| compound | symmetry | case | theory | remark | result |
|---|---|---|---|---|---|
| ZnSe/ZnSe0.5Te0.5 on AlSb(110) | - | - | ML-HSE06 + spin-orbit coupling | this method failed a lab check | CBM of ZnSe0.5Te0.5 relative to ZnSe 0.47 eV |
| BaSn0.25Ti0.75O3/Ba0.5Ca0.5HfO3, strained to SrSnO3 (001) | - | - | an ML model of a dielectric-dependent hybrid + spin-orbit coupling | this method failed a lab check | CBM of Ba0.5Ca0.5HfO3 relative to BaSn0.25Ti0.75O3 2.12 eV |
| ordered Mg0.125Zn0.875O | P3m1 | temperature: 300 | ML-r2SCAN | - | Tr(κ_L)/3 of the isotopically pure material at 300 K (BTE, r2SCAN functional) 33 W/(m K) |
| B2Rh5Sc2Zr | P4/mbm | - | ML-r2SCAN | - | intraband plasma frequency 3.48 eV |
| a-Al0.5Ti0.5O1.5N0.17/4H-SiC stack | - | - | ML-r2SCAN with hybrid band edges | a learned potential made the glass; this method failed a lab check | CBO (Al0.5Ti0.5O1.5N0.17 relative to 4H-SiC) -0.22 eV |
| In0.5625Ga0.4375Sb/InSb, strained to InSb (001) | - | - | ML-HSE06 + spin-orbit coupling | this method failed a lab check | CBM of InSb relative to In0.5625Ga0.4375Sb 0.10 eV |
| GaLuTe3 | Pnma | - | ML-G0W0 with spin-orbit coupling | - | predicted bandgap 1.52 eV |
| NbS | Pm-3m | - | ML-r2SCAN | - | resistivity ρ at 300 K 32.9 μΩ-cm |
| LaCuMgSe3 | P21/m | (101) surface, from the bulk band edges | ML-HSE06 | - | ionization potential (IP) 5.72 eV |
| PScSe3 | R3m | - | ML-HSE06 | - | ε_inf 10.1 |
| SrZr2O5 | P21/c | at 300 K | ML-r2SCAN | - | isotopically pure lattice thermal conductivity 2.97 W/(m K) |
| Au2RhBi | F-43m | (110) surface | ML-RPBE | - | adsorption energy of OH calculated with the RPBE functional 0.80 eV |